Surrogate-model predictions

At the estimated r2SCAN+rVV10 level, Cu2GeTe3(010) with a ZrSiSe(001) overlayer shows a work of separation of 0.27 J/m².